# ML estimates for real and hypothetical materials (not first-principles results)

ML-r2SCAN+rVV10 predicts that Pnma Sb2S3(100) on Fm-3m ZrO2(110) (remark: this method failed a lab check) has an ideal work of separation of 0.64 J/m². ML-r2SCAN with HSE06 band edges gives Alᵢ in Sc₄Al₂O₉ (space group #165) (Δμ at the growth limit of lowest defect ΔH_f) (remark: further charges may be stable) a midgap formation energy of -1.04 eV. ML-DFT-r2SCAN predicts that Y3Ta3N4 (space group Pbcn) has a formation enthalpy of -1.40 eV per atom. ML-DFT-r2SCAN predicts that Co3In on amorphous HfO2 with 7 O/nm² between them (remark: a learned potential made the glass) has an ideal work of separation with unrelaxed surfaces of 2.39 J/m². ML-DFT-r2SCAN predicts that the (111) face of PtZn₂Al₄ (space group #63) has a specific surface energy of 1.11 J/m². ML-RPBE gives the (010) face of Lu₈Hf₃Se₁₈ (space group #12) a ΔE_ads(COOH) at the RPBE level of -0.28 eV. ML-DFT-r2SCAN gives the (001) face of YZr₃N₅ (space group #63) a specific surface energy of 1.65 J/m². ML-r2SCAN+rVV10 gives Cs₃ZrTeBr₅ (space group #65) an electron band mass of 2.25 mₑ. ML-DFT-r2SCAN predicts that Ti₃Ru₃AsP₂ (space group #62) has a bare plasma frequency ω_pl of 2.25 eV. ML-DFT-r2SCAN gives Zr₃TaN₄ (space group #123) a bulk elastic modulus of 287 GPa. ML-GW (G0W0 from r2SCAN) gives PbMg₄Ti₅O₁₆ (space group #8) an estimated band gap of 4.21 eV. ML-r2SCAN+rVV10 with HSE06 band edges gives NaCl-type NdTe(100) on top of trigonal SiO₂(101̄0) (remark: this method failed a lab check; 4f levels left out) a Schottky barrier Φ_n of 2.84 eV. ML-DFT-PBEsol predicts that Ta4B3 (space group Pmma) has a formation enthalpy of -0.73 eV per atom. ML-DFT-r2SCAN predicts that the (100) face of MgO (space group #225) has a specific surface energy of 1.06 J/m². ML-DFT-r2SCAN predicts that Sc₁₀Mn₂CrSb₆S₄ (space group #6) has a formation enthalpy of -1.25 eV per atom. ML-r2SCAN with HSE06's shift predicts that Ag₁₅Si₃₁Te₅₄ glass (at.%) (remark: a learned potential made the glass; this method failed a lab check) has an estimated Tauc optical gap of 0.68 eV.